Estimated by a model fitted to DFT

formula & symmetry & case & functional & remark & result \\
\hline
alpha-Al2O3 & R-3c & complex of an O_Al substitution and a Re atom occupying an Al site & surrogate HSE06 & - & binding energy (positive if they attract) (O_Al(+1) + Re_Al(+2) → O_Al–Re_Al(+3)) 0.13 eV \\
rutile TiO2 & - & Na_Ti-Co_i complex & surrogate HSE06 & shallow levels aren't counted & -1/-2 thermodynamic level (from VBM) 2.54 eV \\
diamond-cubic Ge & Fd-3m & Mn on Ge's site next to Zn on Ge's site & surrogate HSE06 & shallow levels aren't counted & 0/-1 thermodynamic level (from VBM) 0.03 eV \\
rutile GeO2 & - & silicon substituting for germanium next to tin at a germanium site & estimated HSE06 & - & binding energy, neutral complex from neutral partners 0.04 eV \\
HfO2 & Pca21 & +2 state of vacancy-assisted Te on O sites (with V_O), polar orthorhombic & surrogate HSE06 & - & migration barrier 2.33 eV \\
wurtzite AlN & P63mc & 1NN complex of the As_N substitutional defect with Cl substituting for N & ML-HSE06 & shallow levels aren't counted & location of ε(+3/+2) above the valence band edge 0.48 eV \\
zircon-type HfSiO4 & - & Br_O substitution paired with Mg at a Si site & ML-HSE06 & shallow levels aren't counted & location of ε(-1/-3) above the valence band edge 6.63 eV \\
HfZrO4 & Pc & one Y atom in place of a host Hf atom next to an empty Zr lattice site, an ordered alloy & ML-HSE06 & - & binding energy (positive if they attract) (Y_Hf(-1) + v_Zr(-4) → Y_Hf–v_Zr(-5)) -0.41 eV \\